* Al3MnY5O16 (No. 2): ML-r2SCAN meta-GGA elastic constant (C12) 128 GPa
* Sc2Au4ZnGa (R-3m): ML-r2SCAN meta-GGA elastic constant (C12) 111 GPa
* Ti6Te12RhC (R-3): ML-r2SCAN meta-GGA elastic constant (C12) 21 GPa
* Al3Ni (No. 221): ML-r2SCAN meta-GGA elastic constant (C12) 86 GPa
* Ti2Cu9Si3B6Mo (No. 6): ML-r2SCAN meta-GGA elastic constant (C12) 121 GPa
* Au6Ir2ZnHf9 (No. 115): ML-r2SCAN meta-GGA elastic constant (C12) 135 GPa
* ZnMg3NaAsP12 (No. 129): ML-r2SCAN meta-GGA elastic constant (C12) 29 GPa
* ScAlCr6NiN6 (Amm2): ML-r2SCAN meta-GGA elastic constant (C12) 90 GPa